Surrogate-model predictions

ferroelectric orthorhombic HfO2, complex of tantalum substituting for hafnium and an extra, interstitial sodium atom
functional: estimated HSE06
complex binding energy for total charge -3: 1.43 eV

SiC [F-43m], Sr migration by the vacancy mechanism, 3C, on C's site, paired with a vacancy of C, charge 0
functional: surrogate r2SCAN
migration barrier: 5.17 eV